compound & theory & remark & static relative permittivity ε_r \\
\hline
melt-quenched amorphous zinc aluminum indium oxide (Zn0.64Al0.3In0.06O1.18) & ML-r2SCAN meta-GGA & a learned potential made the glass & 11.1 \\
melt-quenched amorphous tantalum zirconium tin indium oxide (Ta0.55Zr0.22Sn0.19In0.04O2.255) & ML-r2SCAN meta-GGA & a learned potential made the glass & 18.3 \\
melt-quenched amorphous stannic oxide & ML-r2SCAN meta-GGA & a learned potential made the glass & 14.7 \\
melt-quenched amorphous Te-As-Hf (32 at.% As and 26 at.% Hf, balance Te) & ML-r2SCAN meta-GGA & a learned potential made the glass & 21.4 \\
melt-quenched amorphous tantalum niobium silicon oxide (Ta0.76Nb0.13Si0.11O2.445) & ML-r2SCAN meta-GGA & a learned potential made the glass & 16.9 \\
melt-quenched amorphous tin indium aluminum oxide (Sn0.55In0.34Al0.11O1.775) & ML-r2SCAN meta-GGA & a learned potential made the glass & 14.7 \\
amorphous Si42Bi41La17 oxide & ML-r2SCAN meta-GGA & a learned potential made the glass & 15.9 \\
melt-quenched amorphous strontium tantalum oxide (Sr0.51Ta0.49O1.735) & ML-r2SCAN meta-GGA & a learned potential made the glass & 14.0 \\
melt-quenched amorphous titanium zirconium aluminum oxide (Ti0.63Zr0.21Al0.16O1.92) & ML-r2SCAN meta-GGA & a learned potential made the glass & 24.7 \\
amorphous Ge31Se47Te22 & ML-r2SCAN meta-GGA & a learned potential made the glass & 12.0 \\
melt-quenched amorphous niobium lanthanum tantalum oxide (Nb0.54La0.35Ta0.11O2.15) & ML-r2SCAN meta-GGA & a learned potential made the glass & 22.1 \\
amorphous Al40Ni32N28 oxide & ML-r2SCAN meta-GGA & a learned potential made the glass & 9.3 \\
melt-quenched amorphous Ge-Se-As (32 at.% Se and 29 at.% As, balance Ge) & ML-r2SCAN meta-GGA & a learned potential made the glass & 18.4 \\
melt-quenched amorphous Ge-S-Sb (32 at.% S and 10 at.% Sb, balance Ge) & ML-r2SCAN meta-GGA & a learned potential made the glass & 22.5 \\
amorphous Zn52Sb25Ge19Si4 oxide & ML-r2SCAN meta-GGA & a learned potential made the glass & 12.4 \\
amorphous As28Si24In48 & ML-r2SCAN meta-GGA & a learned potential made the glass & 22.0 \\
melt-quenched amorphous titanium niobium oxide (Ti0.64Nb0.36O2.18) & ML-r2SCAN meta-GGA & a learned potential made the glass & 29.3 \\
amorphous Ge31S25Se44 & ML-r2SCAN meta-GGA & a learned potential made the glass & 7.14 \\
melt-quenched amorphous Ta-doped Nb2O5 (3 cation % Ta) & ML-r2SCAN meta-GGA & a learned potential made the glass & 24.7 \\
amorphous Si53Ti47 oxynitride with 29% N & ML-r2SCAN meta-GGA & a learned potential made the glass & 12.8 \\
amorphous Fe58Hf24Nb18 oxide & ML-r2SCAN meta-GGA & a learned potential made the glass & 18.3 \\
amorphous Si76Ga24 oxynitride with 40% N & ML-r2SCAN meta-GGA & a learned potential made the glass & 7.08 \\
melt-quenched amorphous tungsten hafnium oxide (W0.72Hf0.28O2.72) & ML-r2SCAN meta-GGA & a learned potential made the glass & 10.9 \\
melt-quenched amorphous ZrLaON (24.7 at.% Zr, 17.9 at.% La, 19.5 at.% O and 37.9 at.% N) & ML-r2SCAN meta-GGA & a learned potential made the glass & 28.9 \\
amorphous Zr57Ti23La20 oxide & ML-r2SCAN meta-GGA & a learned potential made the glass & 24.7 \\
glassy (Y$_2$O$_3$)$_{0.785}$(Nb$_2$O$_5$)$_{0.084}$(ZnO)$_{0.131}$ & ML-r2SCAN meta-GGA & a learned potential made the glass & 19.5 \\
melt-quenched amorphous aluminum tantalum lithium germanium oxide (Al0.63Ta0.19Li0.1Ge0.08O1.63) & ML-r2SCAN meta-GGA & a learned potential made the glass & 10.4 \\
melt-quenched amorphous silicon niobium oxide (Si0.78Nb0.22O2.11) & ML-r2SCAN meta-GGA & a learned potential made the glass & 5.47 \\
melt-quenched amorphous HfLaON (22.6 at.% Hf, 16.3 at.% La, 44 at.% O and 17.1 at.% N) & ML-r2SCAN meta-GGA & a learned potential made the glass & 23.8 \\
amorphous Ta39Hf26Ge24Nb11 oxide & ML-r2SCAN meta-GGA & a learned potential made the glass & 14.6 \\
melt-quenched amorphous SiCaON (34.7 at.% Si, 2.2 at.% Ca, 46.1 at.% O and 17 at.% N) & ML-r2SCAN meta-GGA & a learned potential made the glass & 5.56 \\
melt-quenched amorphous Se-Ge-As (26 at.% Ge and 23 at.% As, balance Se) & ML-r2SCAN meta-GGA & a learned potential made the glass & 11.3 \\